Estimated by a model fitted to DFT

1. m-HfO2, interstitial Ni paired with an O_i interstitial: surrogate HSE06 (remark: shallow levels aren't counted) 0/-1 level relative to the VBM 2.89 eV
2. β-Ga2O3 (C2/m), Sb_Ga-N_i pair: estimated HSE06 binding energy (Fermi level at the conduction band's bottom) 0.52 eV
3. Al2O3, Sr_Al with a neighbouring V_Al with charge -4, corundum: ML-predicted HSE06 rate-limiting migration barrier 2.65 eV
4. hexagonal GaN, first-neighbour pair formed by the Be-on-Ga substitution and substitutional Mo on the Ga site: estimated HSE06 association energy for Be_Ga(-1) + Mo_Ga(0) → Be_Ga–Mo_Ga(-1) 0.13 eV
5. 4H-SiC, P on C's site next to Sn on Si's site: surrogate HSE06 binding energy (positive if they attract) (P_C(+1) + Sn_Si(0) → P_C–Sn_Si(+1)) -0.24 eV
6. α-quartz SiO2, Na_Si-Zn_Si complex: ML-HSE06 (remark: shallow levels aren't counted) E(-1/-2) − E_VBM 3.27 eV
7. silicon, one Be atom in place of a host Si atom and the Ag_Si substitutional defect on neighbouring sites: surrogate HSE06 defect-pair binding energy for Ag_Si(+1) + Be_Si(-2) + h⁺ → Ag_Si–Be_Si(0) 1.8 eV
8. h-BN, B in place of one N atom paired with a Fe interstitial: ML-estimated HSE06 (remark: shallow levels aren't counted) transition level above valence band (+1/0) 2.33 eV
9. GaAs, W(i) [0], zinc-blende: ML-estimated HSE06 migration barrier 1.38 eV
10. monoclinic ZrO2 (P21/c), Ca on Zr's site next to interstitial vanadium (V, which isn't a vacancy): ML-HSE06 hybrid DFT binding energy (positive if they attract) (Fermi level at mid-gap) 1.44 eV